Machine-learning estimates, not calculations

1. HfO2 (Pca21), B_Hf-Ti_Hf pair: ML-predicted HSE06 (remark: shallow levels aren't counted) -3/-4 level, VBM-referenced 5.62 eV
2. zinc-blende BN, Fe at an interstitial site directly beside Ag on the B sublattice: ML-predicted HSE06 (remark: shallow levels aren't counted) thermodynamic charge transition level (-1/-2) from the valence band 5.66 eV
3. rhombohedral LaAlO3 (R-3c), complex of In on the Al site and Nb substituting for La: ML-predicted HSE06 complex binding energy, In_Al(0) + Nb_La(-1) → In_Al–Nb_La(-1) 0.27 eV
4. SiO2 (P3221), vacancy-mediated Br_O (V_O partner) [+3], α-quartz: surrogate HSE06 migration enthalpy 3.68 eV
5. anatase TiO2 (I41/amd), nearest-neighbour configuration of the Y-on-Ti substitution and one Cr atom in an interstitial position: ML-predicted HSE06 complex binding energy, Y_Ti(-1) + Cr_i(+4) → Y_Ti–Cr_i(+3) 0.49 eV
6. 4H-SiC, H_i interstitial beside interstitial Cu: surrogate HSE06 (remark: shallow levels aren't counted) thermodynamic +2/0 level above the valence band 1.14 eV
7. diamond cubic Si, complex of an interstitial Cu atom and Be at an interstitial site at nearest-neighbour separation: ML-estimated HSE06 charge-neutral pair binding energy 0.65 eV
8. zinc-blende SiGe, extra, interstitial N atom beside substitutional O on the Ge sublattice, an ordered alloy: surrogate HSE06 (remark: shallow levels aren't counted) location of ε(+1/0) above the valence band edge 0.6 eV
9. alpha-GaN, one F atom in an interstitial position and Na at an interstitial site on neighbouring sites: estimated HSE06 binding energy, neutral complex from neutral partners 3.37 eV
10. zinc-blende InP, P vacancy next to interstitial Cu: surrogate HSE06 binding energy (positive if they attract) (between neutral defects) 1.37 eV
11. MgO (Fm-3m), strontium in place of one magnesium atom next to titanium at a magnesium site: ML-HSE06 (remark: shallow levels aren't counted) ε(+1/0) above the valence band maximum 4.9 eV
12. germanium, N_Ge-Ge_i complex: estimated HSE06 (remark: shallow levels aren't counted) +1/-1 ionization level above the VBM 0.65 eV
13. orthorhombic Si2N2O, Ru interstitial, q = +1: ML-estimated r2SCAN migration barrier 0.59 eV
14. sphalerite-type CdTe, As_Te-Be_i pair: ML-HSE06 binding energy with the Fermi level at the valence band's top 0.74 eV
15. hexagonal La2O3, Sr_La-Ti_La complex: estimated HSE06 binding energy, neutral complex from neutral partners 3.63 eV
16. HfZrO4 (Pc), La on the Hf sublattice directly beside the P_Zr substitutional defect, an ordered alloy: ML-estimated HSE06 (remark: shallow levels aren't counted) transition level for +1/0 relative to the VBM 0.8 eV
17. wurtzite zinc(II) oxide (P6₃mc, #186), complex formed by Zn-site Sc and vanadium in an interstitial position: surrogate DFT-HSE06 E_b for Sc_{Zn}• + vanadiumᵢ••• ⇌ (Sc_{Zn}–vanadiumᵢ)•••• (positive if bound) -1.45 eV
18. alpha-Al2O3 (R-3c), Na atom at an interstitial site beside a N atom at an interstitial site: ML-HSE06 charge-neutral pair binding energy 5.27 eV
19. cassiterite (SnO2), first-neighbour pair formed by S on the O sublattice and one Mn atom in place of a host Sn atom: ML-HSE06 charge-conserving binding energy for Mn_Sn(+1) + S_O(+4) → Mn_Sn–S_O(+5) 1.55 eV
20. fluorite CaF2, interstitial Li atom and Ni at an interstitial site side by side: ML-estimated HSE06 (remark: shallow levels aren't counted) transition level below conduction band (+2/+1) 4.78 eV
21. zinc-blende GaP, Te_P with a neighbouring V_P, q = +2: estimated r2SCAN energy barrier for diffusion (excluding formation) 2.99 eV
22. monoclinic ZrO2 (P21/c), Cd_Zr-F_O complex: estimated HSE06 (remark: shallow levels aren't counted) 0/-1 ionization level above the VBM 0.95 eV
23. α-BeO, B_Be substitutional defect adjacent to As on the Be sublattice: surrogate HSE06 charge-conserving binding energy for As_Be(-1) + B_Be(+1) → As_Be–B_Be(0) 1.41 eV
24. cubic Y2O3 (Ia-3), nearest-neighbor pair of a Mn interstitial and substitutional Si on the Y sublattice: surrogate HSE06 binding energy, neutral complex from neutral partners 1.6 eV